CsTi<sub>2</sub>Sb<sub>3</sub>O<sub>12</sub> (R-3c) by ML-HSE => predicted energy band gap 4.31 eV
SnNa<sub>3</sub>RbO<sub>4</sub> (I4<sub>1</sub>/a) by ML-HSE => predicted energy band gap 3.89 eV
BOYS (Sr<sub>3</sub>Y(BO<sub>3</sub>)<sub>3</sub>) (R-3) by ML-HSE => predicted energy band gap 6.41 eV
MgCdP2S6 (C2) by ML-HSE => predicted energy band gap 3.49 eV